Values estimated by a neural network for materials that may not exist (not simulated directly):

## CaPdWO<sub>6</sub> (10-12) (#163), from the bulk band edges
ML-HSE06 results
ionization energy: 8.2 eV

## Zr2Ta2ZnPb4O14 (Cc), (11-1) surface, from the bulk band edges
ML-r2SCAN results
ionization energy: 5.8 eV

## CsKRb<sub>2</sub>F<sub>4</sub> (0001) (#146), from the bulk band edges
ML-HSE06 results
ionization energy: 6.3 eV

## Y<sub>11</sub>Th<sub>6</sub>GaO<sub>30</sub> (010) (#1), from the bulk band edges
ML-r2SCAN results
ionization energy: 5.6 eV

## Zn5MnO6 (R-3), (0001) surface, from the bulk band edges
ML-r2SCAN+U results
ionization energy: 4.7 eV

## SrMg(CO<sub>3</sub>)F<sub>2</sub> (10-10) (#176), from the bulk band edges
ML-r2SCAN results
ionization energy: 7.3 eV

## CrSe<sub>3</sub> (100) (#14), from the bulk band edges
ML-HSE06 results
ionization energy: 5.6 eV

## KTlGeS<sub>3</sub> (010) (#12), from the bulk band edges
ML-r2SCAN+rVV10 results
ionization energy: 5.1 eV

## Li<sub>4</sub>OI<sub>2</sub> (100) (#139), from the bulk band edges
ML-r2SCAN results
ionization energy: 5.8 eV

## Na<sub>4</sub>V<sub>2</sub>O<sub>7</sub> (010) (#19), from the bulk band edges
ML-HSE06 results
ionization energy: 6.8 eV

## Na2Ge2ZrS4 (C2/m), (20-1) surface, from the bulk band edges
ML-r2SCAN results
ionization energy: 4.0 eV

## Ge2TaO6 (R-3), (10-11) surface, from the bulk band edges
ML-r2SCAN results
ionization energy: 7.1 eV

## ScTa<sub>9</sub>V<sub>3</sub>Bi<sub>3</sub>O<sub>24</sub> (110) (#12), from the bulk band edges
ML-HSE06 results
ionization energy: 4.1 eV

## La<sub>2</sub>Mg<sub>5</sub>Si<sub>5</sub>O<sub>18</sub> (10-10) (#159), from the bulk band edges
ML-r2SCAN results
ionization energy: 6.6 eV

## Sr3SiAs3 (R-3), (0001) surface, from the bulk band edges
ML-r2SCAN results
ionization energy: 3.2 eV

## PdMn(PO<sub>4</sub>)<sub>2</sub> (10-1) (#11), from the bulk band edges
ML-HSE06 results
ionization energy: 8.8 eV

## SmTiO3Br (C2/m), (001) surface, from the bulk band edges
ML-HSE06 results
remark: 4f levels left out
ionization energy: 8.1 eV

## Mg<sub>4</sub>RuO<sub>5</sub> (110) (#87), from the bulk band edges
ML-r2SCAN results
ionization energy: 3.1 eV

## Hg2ReO5 (P-1), (011) surface, from the bulk band edges
ML-r2SCAN results
ionization energy: 7.3 eV

## TiV4Pt2O16 (Cmc21), (010) surface, from the bulk band edges
ML-HSE06 results
ionization energy: 9.1 eV

## Be3NbS4 (P-43m), (311) surface, from the bulk band edges
ML-r2SCAN results
ionization energy: 4.7 eV

## Sr<sub>2</sub>SO (001) (#4), from the bulk band edges
ML-HSE06 results
ionization energy: 4.5 eV

## PbNbF<sub>7</sub> (10-1) (#11), from the bulk band edges
ML-HSE06 results
ionization energy: 9.8 eV

## Sr<sub>2</sub>InGaO<sub>5</sub> (130) (#74), from the bulk band edges
ML-HSE06 results
ionization energy: 5.3 eV

## LaSbO<sub>3</sub> (20-1) (#11), from the bulk band edges
ML-HSE06 results
ionization energy: 5.5 eV

## Be<sub>9</sub>Cu<sub>2</sub>Ca<sub>4</sub>O<sub>14</sub> (201) (#12), from the bulk band edges
ML-HSE06 results
ionization energy: 5.4 eV

## Na2ZnB6O11 (C2/c), (100) surface, from the bulk band edges
ML-HSE06 results
ionization energy: 7.9 eV

## U<sub>2</sub>Ta<sub>2</sub>Mn<sub>3</sub>As<sub>4</sub>O<sub>20</sub> (112) (#115), from the bulk band edges
ML-HSE06 results
ionization energy: 6.8 eV

## YInO3 (Pnma), (121) surface, from the bulk band edges
ML-r2SCAN+U results
ionization energy: 6.8 eV

## Mg2Sn2AsP3 (C2), (100) surface, from the bulk band edges
ML-r2SCAN results
ionization energy: 5.6 eV

## LiCoV<sub>4</sub>O<sub>8</sub> (100) (#44), from the bulk band edges
ML-r2SCAN+U results
ionization energy: 4.3 eV

## Cd<sub>3</sub>(FeO<sub>3</sub>)<sub>2</sub> (001) (#58), from the bulk band edges
ML-HSE06 results
ionization energy: 6.0 eV